A fitted model's guesses for known or invented materials (not simulated directly):

Formula & Space group & Functional & Static dielectric constant \\
\hline
SrSnO2 & P21/c & ML-r2SCAN & 12.4 \\
barium aluminum oxide BaAlO$_{4}$ & P2$_{1}$/c & ML-r²SCAN and HSE06 & 9.1 \\
ordered Cs$_{0.5}$Rb$_{0.5}$BiO$_{2}$ & Cm & ML-r2SCAN & 10.6 \\
Sb$_{2}$Si$_{3}$S$_{6}$ & I$\bar{4}$3m & ML-r²SCAN and r²SCAN+rVV10 & 9.3 \\
Sr2La2O5 & Cmcm & ML-HSE06 & 24.2 \\
Cs$_{2}$Zn$_{8}$As$_{3}$P$_{3}$ & Cm, monoclinic & ML-r²SCAN and r²SCAN+rVV10 & 20.3 \\
yttrium silver oxide YAgO$_{2}$ & R$\bar{3}$m & ML-r²SCANh & 9.8 \\
Sr8Hf3Zr3Hg2S22 & P-1 & ML-r2SCAN & 34.3 \\
K2BaNp2AlTlF17 & P-1 & ML-r²SCAN+U and HSE06 & 9.7 \\
Li2CuCl4 & Pnma & ML-r²SCAN+rVV10 and HSE06 & 8.4 \\
ZnCN$_{2}$ & R$\bar{3}$m & ML-r²SCANh & 15.8 \\
LiGaSiO$_{4}$ & P6$_{3}$ & ML-r2SCAN & 5.74 \\